Approximate values: calculated results with some random noise added.

The approximate r²SCAN+rVV10 with HSE06 band edges functional places the valence band offset Ev(CaPtF6) − Ev(DyCl3) for a CaPtF6 (01-12)/DyCl3 (021) stack (remark: 4f levels left out) at -1.35 eV.
We consider the C_O–Ti_In center in bixbyite In2O3 (Ia-3), for which the approximate DFT-HSE06 pair binding energy (neutral defects, positive means attraction) is 0.4 eV.
The approximate DFT-HSE06 prediction for the pair binding energy (neutral defects, positive means attraction) of the P_Si–S_Si center in diamond cubic Si (Fd-3m) is 1.2 eV.
The value we adopt for the approximate DFT-HSE06 (+1/0) charge transition level below the CBM of the Sb_Si–C_i center in diamond cubic Si is about 0.72 eV.
Note that the approximate r²SCAN+rVV10 work of separation (WoS) for GaBO3 (10-14)/CaTiSiO5 (100) is about 0.65 J/m².
For the C_Ga–N_i center in alpha-GaN, we find the approximate DFT-HSE06 pair binding energy ((C_Ga-N_i)[+1] from C_Ga[+1] + N_i[0], positive means attraction) to be 1.95 eV.
If you need the unrelaxed work of separation W_sep for the 1L-Sb2Te3/VSe2 interface, approximate r²SCAN+rVV10 gives about 0.04 J/m².
For reference, the approximate DFT-r2SCAN Gibbs energy of GB segregation for Cl in Ti at 800 K is about -0.26 eV.
The interfacial segregation energy relative to bulk InP that approximate DFT-HSE06 assigns to a substitutional Zn impurity (Ga or In site) at the In0.5Ga0.5As/InP(001) interface (1.43 × 10¹⁴ atoms per square centimeter) is -0.2 eV.
Turning to Br migration by the interstitial mechanism in Sc2O3 (Ia-3, bixbyite, charge +1), the approximate DFT-HSE06 migration barrier for 3D diffusion amounts to about 1.91 eV.
Applied to a substitutional Be impurity (Al or Ga site) at the Al0.25Ga0.75As/GaAs(001) interface (1.56 × 10¹⁴ atoms per square centimeter), approximate DFT-r2SCAN gives the interfacial segregation energy relative to bulk Al0.25Ga0.75As as 0.0 eV.
Approximate PBE0 | the B_Be–V_Be center in wurtzite BeO | pair binding energy ((B_Be-V_Be)[-1] from B_Be[+1] + V_Be[-2], positive means attraction) | about 1.3 eV
Based on approximate DFT-r2SCAN, the migration barrier for 3D diffusion for Se migration by the vacancy mechanism in Ge (Fd-3m, diamond-cubic, on Ge's site, paired with a vacancy of Ge, charge -2) is estimated at 0.81 eV.
Our approximate HSE06+SOC estimate of the valence band offset Ev(Si0.59375Ge0.40625) − Ev(Si0.46875Ge0.53125) for the SiGe (40.625% Ge)/SiGe (53.125% Ge) interface (substrate: Si0.4375Ge0.5625(001)) is about 0.0 eV.
Entry for C_i diffusion in Al2O3 (R-3c, corundum, charge state +4) (remark: r2SCAN's barrier changed by +0.65 eV from the smaller supercell to the larger, so it may not be converged in the cell's size): approximate DFT-r2SCAN migration barrier for 3D diffusion = 4.3 eV.
